| crystal | space group | functional | predicted ∂E_g/∂(ln V) [eV] |
|---|---|---|---|
| Hf4BeSr23O32 | Cmmm | ML-r2SCAN | -3.00 |
| Mg(VO)2(SiO4)2 | P1 | ML-r²SCAN+U | -0.12 |
| TaGdCa2O6 | R-3 | ML-r2SCAN | -0.81 |
| HfIn2O5 | Pnma | ML-r2SCAN | -5.13 |
| HgAs2O6 | P-31m | ML-r2SCAN | -4.32 |
| Hf4Ca5S13 | I4/mmm | ML-r²SCAN+rVV10 | 2.59 |
| ZnMnZr2O6 | P-42m | ML-r²SCAN+U | 4.37 |
| Sn5V6SrK2O27 | R-3c | ML-r2SCAN | -2.31 |
| Mn4Na2P2O13 | P2_1/c | ML-r²SCAN+U | -0.66 |
| MnY2BaO5 | Pnma | ML-r²SCAN+U | 4.02 |
| MoLi3O3Cl3 | R3 | ML-r2SCAN | 0.32 |
| PbMo2V3LiO15 | P2_1 | ML-r2SCAN | 1.91 |